Machine-learning estimates, not calculations

formula & method & remark & work of separation W$_{sep}$ [J m-2] \\
\hline
C2/m TaSb2(001) on I41/amd LuVO4(110) & ML-r²SCAN+rVV10 & this method failed a lab check: work of separation & 1.65 \\
tetragonal ZrAl$_{3}$(101)/cubic RuAl(100) stack & ML-r²SCAN+rVV10 & - & 5.61 \\
cubic LaCd(100)/monoclinic Pt$_{3}$Si(11-1) stack & ML-r²SCAN+rVV10 & - & 3.84 \\
Pb(001)/O-terminated PtCoO$_{2}$(0001) (delafossite type) stack & ML-r²SCAN+rVV10 & this method has passed no lab check, and failed one on pairs that react & 2.27 \\
tetragonal Th$_{2}$N$_{2}$Te(101)/cubic TbN(100) stack & ML-r²SCAN+rVV10 & - & 1.11 \\
Sb(0001)/Mg-terminated KMgF$_{3}$(001) (cubic perovskite type) stack & ML-r²SCAN+rVV10 & this method failed a lab check: a work of adhesion's change between two substrates & 0.22 \\
Pmmn TaNi3(100) on P21/c MoO2(100) & ML-r²SCAN+rVV10 & - & 2.54 \\
Pt(111)/LiYF$_{4}$(112) (scheelite type) stack & ML-r²SCAN+rVV10 & this method failed a lab check: a work of adhesion's change between two substrates & 0.52 \\
cubic Bi$_{2}$Sn$_{2}$O$_{7}$(110)/cubic PbS(110) stack & ML-r²SCAN+rVV10 & - & 0.46 \\
Pm-3m HoHg(111) on F-43m ZnTe(100) & ML-r²SCAN+rVV10 & this method failed a lab check: work of separation & 1.9 \\
orthorhombic Cr$_{3}$C$_{2}$(100)/cubic ThTe(110) stack & ML-r²SCAN+rVV10 & - & 3.46 \\
tetragonal FePt(100)/GaSe(0001) (P-6m2) stack & ML-r²SCAN+rVV10 & this method failed a lab check: work of separation & 0.77 \\